Machine-learning estimates for materials that may not exist (not first-principles results):

Q: What does ML-r²SCAN+rVV10 give for Sc(0001) on WO3(001) (monoclinic tungsten trioxide structure) (remark: this method failed a lab check)?
A: The reversible work per unit area to separate the interface into two free surfaces is 4.4 J/m^2.

Task: estimate the ML-TASK result for Ca₂SrO₅ (space group I4/mmm).
Answer: predicted band-gap energy 3.8 eV

Q: What does ML-r²SCAN+D3 give for amorphous GaAsTe (atomic ratio Ga:As:Te = 12:19:69) (remark: a learned potential made the glass)?
A: The ΔEf is 0.0 eV per atom.

Q: What does ML-r²SCAN+rVV10 give for Hg₃AsSe₄I in bilayer form (remark: this method failed a lab check)?
A: The energy per unit area required to separate the layers is 0.31 J/m^2.